Estimates, from a fitted model

# ML-estimated bulk modulus [GPa]; ML-estimated melting point [K]; ML-estimated atomic volume [Å³]; ML-estimated thermal conductivity [W m⁻¹ K⁻¹]; ML-estimated shear modulus [gigapascals]
TiCu2 = 134, 1299, 13.34, 31.3, 54
CaLaGaMoO7 = 84, 1563, 13.53, 1.66, 40.4
C50N2 = 128, 1857, 8.84, 115, 105
Li4CaZnC4N8 = 56, 1037, 12.04, 2.41, 27.6
cubic Bi2Sn2O7 (Fd-3m) = 170, 1646, 13.33, 2.83, 80
ZnP4Te2Mn2 = 59, 1142, 20.7, 2.95, 33.1
Mn0.03Ta0.97C0.994 = 342, 3864, 11.02, 44.9, 214
Cu2SiO4 = 96, 1477, 10.56, 5.4, 54